Estimates, from a fitted model

For each compound: ML-estimated ΔH_f [eV/atom]; ML-estimated mean atomic volume [Å³ per atom]; ML-estimated thermal conductivity [W/(m K)]; ML-estimated Debye temperature θ_D [kelvin]
Fe₃Pb | 0.17 14.79 9 256
GdCu₀.₂Co₀.₈O₂.₉₆₈ | -2.56 10.96 4.3 427
Ca₂Pr₂SiO₇ | -3.57 13.67 1.9 468
ScMn₄Ge₈ | -0.25 15.42 7.7 419
Ca₃NCl₃ | -2.24 22.6 2.9 364
PrGaFe₂ | -0.28 18.06 4.7 280
Cu₁₂In₄S₁₃ | -0.48 18.36 1.5 253
InHSe | -0.23 22.6 2.0 162
AuGe | -0.01 18.70 38 182
Ta₄C (space group Pm3̄m) | -0.38 15.39 35 339
TlGe | 0.09 25.7 14 130
Ti₇In₄ | -0.23 18.84 3.9 310
Nd2Ge2O7 | -2.90 13.26 2.2 435
Nd2Mo3Se9 | -1.12 22.5 1.7 246
Na2Sb | -0.48 29.3 1.2 217
Pb₂Sc₃ (space group R3̄m) | -0.61 24.0 2.2 244